bcc W, single scandium impurity atom by ML-r2SCAN -> solution energy referenced to the solute's elemental chemical potential 0.2 eV
a-Al0.49Ge0.44Y0.07O1.17N0.37 by ML-r2SCAN (remark: a learned potential made the glass) -> ΔEf -2.3 eV atom⁻¹
NaFeWO5 (C2/c) by ML-HSE06 -> predicted bandgap 3.3 eV
Rb2CdSiTe4 (Fddd), (011)-oriented surface by ML-r²SCAN+rVV10 -> ionization potential 4.3 eV
LaGd4Ga12Pd2Au (Cm) by ML-r2SCAN -> rigidity modulus 49 GPa
PbHfO3–CaSn0.25Zr0.75O3 heterointerface, (001) orientation, at the in-plane lattice constant of BaTiO3 by an ML model of a dielectric-dependent hybrid + spin-orbit coupling (remark: this method failed a lab check) -> conduction band offset of CaZr0.75Sn0.25O3 with respect to PbHfO3 2.1 eV
Al (Fm-3m), dilute Si solute by ML-r2SCAN -> solution energy referenced to the solute's elemental chemical potential 0.7 eV
strontium tungsten tin oxide (SrWSnO6) (Ima2) by ML-r2SCAN -> lattice contribution to the thermal conductivity at room temperature (directional average, single isotope per element, r2SCAN + BTE) 2.5 W/(m K)
La6Hf4Th8Te2S (C2/m) by ML-r2SCAN -> bare plasma frequency ωpl 2.4 eV
nickel aluminum oxide (Ni2AlO4) (C2/c) by ML-r2SCAN -> static dielectric constant ε0 11
amorphous Zr0.8Hf0.2O1.45P0.36 on SiGe by ML-r²SCAN with hybrid band edges (remark: a learned potential made the glass; this method failed a lab check) -> electron injection barrier 1.2 eV
zinc silicide (Zn2Si) (Pnma), (011)-oriented surface by ML-r2SCAN -> specific surface energy 0.6 J/m^2
BaRa2BiFBr2 (P4/mmm), (101)-oriented surface by ML-r2SCAN -> specific surface energy 0.3 J/m^2
Cu2ZnSnSe4 (I-4), Pm on Cu's site by ML-HSE06 (remark: further charges may be stable; 4f levels left out) -> E(+/0) - E_VBM 0.8 eV
zinc zirconium oxide (Zn2Zr3O8) (P4332) by ML-r2SCAN -> predicted bandgap 4.1 eV
a-GeO2/GaSb by ML-r²SCAN with hybrid band edges (remark: a learned potential made the glass; this method failed a lab check) -> electron injection barrier 1.1 eV
Na4SeS3 (P-1), Cu incorporated on the Na sublattice by ML-DD-RSH-CAM (remark: further charges may be stable) -> E(0/-) - E_VBM 2.8 eV
CuZn(110)/MoB(110) (α-MoB structure) by ML-r²SCAN+rVV10 (remark: this method failed a lab check) -> interfacial work of separation 3.1 J/m^2
a-Ge82Sb18 (at.%) by ML-r²SCAN with HSE06's shift (remark: a learned potential made the glass; this method failed a lab check) -> predicted Tauc gap energy ET 0.3 eV
Al0.0625Ga0.9375As0.4375Sb0.5625–Ga0.4375In0.5625P heterointerface, (110) orientation, at the in-plane lattice constant of InP0.9375Sb0.0625 by ML-HSE06 + spin-orbit coupling (remark: this method failed a lab check) -> conduction band offset of In0.5625Ga0.4375P with respect to Al0.0625Ga0.9375As0.4375Sb0.5625 -0.3 eV
NdIn3(SbO3)4 (R32) by ML-HSE06 (remark: 4f levels left out) -> predicted bandgap 3.7 eV
Sr/β-Ga2O3(010) by ML-r2SCAN -> energy per unit interface area -3.2 J/m^2
Sn4BiTe3S (P-3m1) by ML-r2SCAN -> ρ(300 K) 108 micro-ohm cm
BaSi on SiGe(001) by ML-r2SCAN -> energy per unit interface area 0.2 J/m^2